Calculated results with some random noise added

approximate HSE06 run on baddeleyite-type HfO2, Al-on-Hf substitution and the Zr-on-Hf substitution on neighbouring sites (remark: the host may rearrange around Al_Hf–Zr_Hf(+1)) finished: thermodynamic charge transition level (+1/0) from the valence band = 0.32 eV